Surrogate-model predictions

| compound | symmetry | case | theory | remark | result |
|---|---|---|---|---|---|
| monoclinic hafnia | P21/c | (Nb_Hf + Ta_Hf) complex | estimated DFT-HSE06 | shallow levels aren't counted | (0/1-) CTL below the CBM 0.94 eV |
| gallium(III) arsenide | - | (Cu_Ga + Mg_Ga) complex | ML-predicted DFT-HSE06 | shallow levels aren't counted | (0/1-) CTL below the CBM 1.26 eV |
| ordered Hf0.5Zr0.5O2 | Pc | (C_O + Zn_Zr) complex, chemically ordered alloy | ML-estimated DFT-HSE06 | shallow levels aren't counted | (4+/2+) CTL below the CBM 2.92 eV |
| cuprite (copper(I) oxide) | - | (Ag_Cu + Na_Cu) complex | surrogate DFT-HSE06 | shallow levels aren't counted | donor ionization energy (1+/0) 1.81 eV |
| zinc(II) selenide | - | (In_Zn + Ni_i) complex | ML-predicted DFT-HSE06 | shallow levels aren't counted | (2+/1+) CTL below the CBM 1.85 eV |
| cubic scandia | Ia-3 | (C_O + v_O) complex | ML-DFT-HSE06 | shallow levels aren't counted | (0/1-) CTL below the CBM 1.55 eV |
| 4H-silicon carbide | - | (Mo_Si + v_Si) complex | ML-estimated DFT-HSE06 | shallow levels aren't counted | (0/1-) CTL below the CBM 1.29 eV |
| silicon | - | (Al_Si + Cu_Si) complex | ML-DFT-HSE06 | shallow levels aren't counted | donor ionization energy (1+/0) 1.13 eV |
| hexagonal lanthana | P-3m1 | (C_La + Be_i) complex | ML-predicted DFT-HSE06 | shallow levels aren't counted | (5+/4+) CTL below the CBM 5.2 eV |
| baddeleyite (zirconium dioxide) | - | (Fe_Zr + Fe_Zr) complex | surrogate DFT-HSE06 | shallow levels aren't counted | donor ionization energy (1+/0) 4.38 eV |
| wurtzite ZnO | P63mc | Ga on Zn's site next to Mo on Zn's site | surrogate DFT-HSE06 | shallow levels aren't counted | (2+/1+) CTL below the CBM 0.2 eV |
| germanium | - | (Zn_Ge + Zn_Ge) complex | ML-estimated DFT-HSE06 | shallow levels aren't counted | (1-/2-) CTL below the CBM 0.6 eV |